- GaAl4As5 (Cmc21): ML-r2SCAN + SOC spin-orbit-induced spin splitting in the conduction band 0.1 meV
- BaLu2O8Sr2Zr (C2/m): ML-r2SCAN + SOC spin-orbit-induced spin splitting in the conduction band 0.0 meV
- AlF18GaIn4 (Ama2): ML-r2SCAN + SOC spin-orbit-induced spin splitting in the conduction band 0.0 meV
- C12H22Br4O10 (P-1): ML-r2SCAN + SOC spin-orbit-induced spin splitting in the conduction band 0.0 meV
- C6H3IF5N (P-1): ML-r2SCAN + SOC spin-orbit-induced spin splitting in the conduction band 0.0 meV
- RbTaI6 (P21): ML-r2SCAN + SOC spin-orbit-induced spin splitting in the conduction band 1.7 meV
- Ag6GeS8W (P6_3mc): ML-r2SCAN + SOC spin-orbit-induced spin splitting in the conduction band 0.0 meV
- Be2Na2SSe2 (C2/m): ML-r2SCAN + SOC spin-orbit-induced spin splitting in the conduction band 0.0 meV
- Cl2In3KRb4Se6 (P4_2/mcm): ML-r2SCAN + SOC spin-orbit-induced spin splitting in the conduction band 0.0 meV
- CdF4In2 (I4/mmm): ML-r2SCAN + SOC spin-orbit-induced spin splitting in the conduction band 0.0 meV
- Br4CaKLi (P2_1/m): ML-r2SCAN + SOC spin-orbit-induced spin splitting in the conduction band 0.0 meV
- CsLiSe3Ti (Cmcm): ML-r2SCAN + SOC spin-orbit-induced spin splitting in the conduction band 0.0 meV
- Al10Ca3Ge5O30Sr2 (C2/c): ML-r2SCAN + SOC spin-orbit-induced spin splitting in the conduction band 0.0 meV
- In4MgNiS8 (Cm): ML-r2SCAN + SOC spin-orbit-induced spin splitting in the conduction band 0.1 meV
- CuH6N7O14 (C222_1): ML-r2SCAN + SOC spin-orbit-induced spin splitting in the conduction band 0.0 meV
- B2K2O7U (C2/c): ML-r2SCAN + SOC spin-orbit-induced spin splitting in the conduction band 0.0 meV
- Nb3O26Rh2Si4Ta3 (C222_1): ML-r2SCAN + SOC spin-orbit-induced spin splitting in the conduction band 0.4 meV
- Cl5Cs2IPt (I4mm): ML-r2SCAN + SOC spin-orbit-induced spin splitting in the conduction band 0.0 meV
- HgSSe4Zn4 (Imm2): ML-r2SCAN + SOC spin-orbit-induced spin splitting in the conduction band 0.0 meV
- langasite-type Ga5HfLa3O14: ML-r2SCAN + SOC spin-orbit-induced spin splitting in the conduction band 0.0 meV
- C25H30Cl2FeN6O8 (P1): ML-r2SCAN + SOC spin-orbit-induced spin splitting in the conduction band 0.0 meV
- Br2HgIn2Se3 (C2): ML-r2SCAN + SOC spin-orbit-induced spin splitting in the conduction band 0.0 meV
- AsISe10Sn (P2_12_12): ML-r2SCAN + SOC spin-orbit-induced spin splitting in the conduction band 1.0 meV
- BeZnGePbO5 (P-1): ML-r2SCAN + SOC spin-orbit-induced spin splitting in the conduction band 0.0 meV
- AlO5SrTa (P2_1/c): ML-r2SCAN + SOC spin-orbit-induced spin splitting in the conduction band 0.0 meV
- SiSnSe2S2 (P21/c): ML-r2SCAN + SOC spin-orbit-induced spin splitting in the conduction band 0.0 meV
- NaNbO6Pb2 (P2_1/c): ML-r2SCAN + SOC spin-orbit-induced spin splitting in the conduction band 0.0 meV
- CdZnIn4O8 (R3m): ML-r2SCAN + SOC spin-orbit-induced spin splitting in the conduction band 0.0 meV
- BaO6Ta2 (P-31m): ML-r2SCAN + SOC spin-orbit-induced spin splitting in the conduction band 0.0 meV
- C7H12W2O3 (P-1): ML-r2SCAN + SOC spin-orbit-induced spin splitting in the conduction band 0.0 meV
- Fr2HgCl2F2 (I4/mmm): ML-r2SCAN + SOC spin-orbit-induced spin splitting in the conduction band 0.0 meV
- Al3Cu3S5Sb2Te4 (Cc): ML-r2SCAN + SOC spin-orbit-induced spin splitting in the conduction band 16.9 meV